Surrogate-model predictions

The vacancy–vacancy complex ($\mathrm{V_{N}}$–$\mathrm{V_{Si}}$) in beta-N$_{4}$Si$_{3}$ (space group P6$_{3}$/m) was studied in ML-HSE06 (remark: shallow levels aren't counted), where its (−1/−2) charge transition level below the CBM equals 3.26 eV. As on Ga's site next to Sn on Ga's site in zinc-blende GaAs (space group F-43m) was studied in ML-estimated HSE06 (remark: shallow levels aren't counted), where its (+2/+1) charge transition level below the CBM equals 0.86 eV.